# Approximate values from a learned model for known or invented materials

ML-r2SCAN gives a neutral Ce vacancy defect in tetragonal CeIr2Ge2 (No. 129) (Ce-rich conditions) an energy of formation of 4.4 eV. ML-r2SCAN gives a neutral Sr vacancy defect in orthorhombic BiSr2VO6 (No. 63) (Sr-rich conditions) an energy of formation of 8.8 eV. ML-r2SCAN predicts that a neutral Li vacancy defect in monoclinic LiRh6In5 (No. 12) (Li-rich conditions) has an energy of formation of 1.8 eV. ML-r2SCAN predicts that a neutral Pd vacancy defect in orthorhombic Y3Pd4As4 (No. 71) (Pd-rich conditions) has an energy of formation of 0.8 eV. ML-r2SCAN predicts that a neutral Y vacancy defect in orthorhombic Y6S5Ge (No. 65) (Y-rich conditions) has an energy of formation of 1.7 eV. ML-r2SCAN gives a neutral Te vacancy defect in triclinic Rb4Mg3Be3Te8 (No. 1) (Te-rich conditions) an energy of formation of 3.3 eV. ML-r2SCAN predicts that a neutral O vacancy defect in monoclinic Mg2SiO4 (No. 14) (O-rich conditions) has an energy of formation of 6.2 eV. ML-r2SCAN gives a neutral N vacancy defect in monoclinic MgSc3HfN5 (No. 8) (N-rich conditions) an energy of formation of 3.2 eV. ML-r2SCAN predicts that a neutral S vacancy defect in orthorhombic La2W3S12 (No. 60) (S-rich conditions) has an energy of formation of 2.3 eV. ML-r2SCAN+rVV10 predicts that a neutral S vacancy defect in monoclinic Ga3AsTe2S (No. 8) (S-rich conditions) has an energy of formation of 2.2 eV. ML-r2SCAN predicts that a neutral Rh vacancy in Mg9BiSb3Rh2O3 (P6/mmm) (Rh-rich) has an energy of formation of 1.5 eV. ML-r2SCAN gives a neutral Cs vacancy defect in monoclinic CsGa2As2 (No. 10) (Cs-rich conditions) an energy of formation of 1.9 eV. ML-r2SCAN+rVV10 gives a neutral Sc vacancy defect in hexagonal Sc2Be2Se (No. 187) (Sc-rich conditions) an energy of formation of 2.7 eV. ML-r2SCAN predicts that a neutral Se vacancy defect in monoclinic Li2Se (No. 12) (Se-rich conditions) has an energy of formation of 4.7 eV. ML-r2SCAN gives a neutral Si vacancy defect in monoclinic Ti2SiO6 (No. 15) (Si-rich conditions) an energy of formation of 12.6 eV. ML-r2SCAN+rVV10 predicts that a neutral S vacancy defect in orthorhombic SnGe2PbSe2S2 (No. 31) (S-rich conditions) has an energy of formation of 2.3 eV.